orthorhombic ordered Hg₀.₅Cd₀.₅Te₀.₂₅S₀.₇₅ (Cmm2, #35) by ML-r2SCAN+rVV10 => F_vib including zero-point energy at 600 K -219 meV atom⁻¹
orthorhombic As1 Mn1 Pr1 (Pnma, #62) by ML-r2SCAN => F_vib including zero-point energy at 600 K -181 meV atom⁻¹
Sr2SiO4 (P21/m) by ML-r2SCAN => F_vib including zero-point energy at 600 K -57 meV atom⁻¹
Cs2BaF4 (Pnma) by ML-r2SCAN => F_vib including zero-point energy at 600 K -203 meV atom⁻¹
trigonal Dy1 Hf1 O6 Sb1 (P3̄1c, #163) by ML-r2SCAN => F_vib including zero-point energy at 600 K -48 meV atom⁻¹
trigonal Bi1 O6 Sc1 W1 (P312, #149) by ML-r2SCAN => F_vib including zero-point energy at 600 K -66 meV atom⁻¹
orthorhombic Ca1 Cr1 F5 (P2₁2₁2₁, #19) by ML-r2SCAN => F_vib including zero-point energy at 600 K -75 meV atom⁻¹
PdSnF6 (P-31c) by ML-r2SCAN => F_vib including zero-point energy at 600 K -94 meV atom⁻¹
triclinic Ga2 Se4 W1 (P1̄, #2) by ML-r2SCAN+rVV10 => F_vib including zero-point energy at 600 K -162 meV atom⁻¹
Sc2MgSn2 (P4/mbm) by ML-r2SCAN => F_vib including zero-point energy at 600 K -162 meV atom⁻¹
monoclinic ordered CuSi₀.₅Sn₀.₅Sb₁.₅As₀.₅ (C2, #5) by ML-r2SCAN+rVV10 => F_vib including zero-point energy at 600 K -179 meV atom⁻¹
rhombohedral Al3 Mg2 Mo1 S8 (R3̄m, #166) by ML-r2SCAN+rVV10 => F_vib including zero-point energy at 600 K -83 meV atom⁻¹
triclinic Ba1 Cu1 S3 Y1 (P1̄, #2) by ML-r2SCAN+rVV10 => F_vib including zero-point energy at 600 K -157 meV atom⁻¹
rhombohedral As2 Cu2 Mn1 O24 P6 (R3̄, #148) by ML-r2SCAN+U => F_vib including zero-point energy at 600 K 2 meV atom⁻¹
monoclinic Cd1 F6 Li3 (P2₁/c, #14) by ML-r2SCAN => F_vib including zero-point energy at 600 K -97 meV atom⁻¹
orthorhombic Ag1 Ga1 In6 Se11 (Cmc2₁, #36) by ML-r2SCAN => F_vib including zero-point energy at 600 K -207 meV atom⁻¹
hexagonal Mn1 O4 Y2 (P6₃/mcm, #193) by ML-r2SCAN+U => F_vib including zero-point energy at 600 K -68 meV atom⁻¹
orthorhombic Mg1 O1 Sn3 (Cmcm, #63) by ML-r2SCAN => F_vib including zero-point energy at 600 K -173 meV atom⁻¹
monoclinic As1 Ba1 F1 Sr1 (P2₁/m, #11) by ML-r2SCAN => F_vib including zero-point energy at 600 K -197 meV atom⁻¹
HoTaO4 (C2/c) by ML-r2SCAN => F_vib including zero-point energy at 600 K -49 meV atom⁻¹
tetragonal I1 In1 O6 Sr1 (P4̄, #81) by ML-r2SCAN => F_vib including zero-point energy at 600 K -53 meV atom⁻¹
tetragonal Ba1 O3 Pd2 (I4₁/amd, #141) by ML-r2SCAN => F_vib including zero-point energy at 600 K -94 meV atom⁻¹
tetragonal ordered Na₂PtBr₁.₅Cl₄.₅ (P4/mbm, #127) by ML-r2SCAN => F_vib including zero-point energy at 600 K -174 meV atom⁻¹
GdFeTeO6 (P-31c) by ML-r2SCAN+U => F_vib including zero-point energy at 600 K -41 meV atom⁻¹